Surrogate-model predictions

Pm-3m Sc3InN(110) on I-42d CuInS2(110) by ML-estimated r2SCAN+rVV10 (remark: this method failed a lab check: work of separation) => work of interfacial separation 2.08 J m⁻²
C2/m GaTe(20-1) on R-3m RbTmS2(10-14) by ML-estimated r2SCAN+rVV10 => work of interfacial separation 0.24 J m⁻²
Os(0001) on IrO2(100) (rutile structure) by ML-estimated r2SCAN+rVV10 (remark: this method has passed no lab check, and failed one on pairs that react) => work of separation (WoS) 3.24 J m⁻²
Pm-3m SrTiO3(100) on a Pnma InSbS3(001) substrate by ML-estimated r2SCAN+rVV10 => work of interfacial separation 0.51 J m⁻²
Fm-3m Co2MnSi(111) on a Fddd BaAu2P4(011) substrate by ML-estimated r2SCAN+rVV10 (remark: this method failed a lab check: work of separation) => work of interfacial separation 2.61 J m⁻²
Pm-3m TmIn3(110) on a F-43m InSb(110) substrate by ML-estimated r2SCAN+rVV10 (remark: this method failed a lab check: work of separation) => work of interfacial separation 1.38 J m⁻²
P-3m1 Sb2Te(0001) on an I4/mmm Y2BiO2(103) substrate by ML-estimated r2SCAN+rVV10 => work of interfacial separation 0.59 J m⁻²
I-43d Y2C3(100) on a P4/mmm Sr2Nb5O9(001) substrate by ML-estimated r2SCAN+rVV10 => work of interfacial separation 1.87 J m⁻²
Pm-3m YbPd(111) on a P6_3/mmc LiNbO2(0001) substrate by ML-estimated r2SCAN+rVV10 (remark: this method failed a lab check: work of separation) => work of interfacial separation 1.17 J m⁻²
I4_1/amd BaCu2O2(100) on a P3_121 GeO2(10-10) substrate by ML-estimated r2SCAN+rVV10 => work of interfacial separation 1.61 J m⁻²
Y(0001) on top of Pd2Si(11−21) by ML-estimated r2SCAN+rVV10 (remark: this method has passed no lab check, and failed one on pairs that react) => work of separation (WoS) 3.29 J m⁻²
Fddd TiSi2(001) on Pm-3m TmAu(111) by ML-estimated r2SCAN+rVV10 => work of interfacial separation 2.8 J m⁻²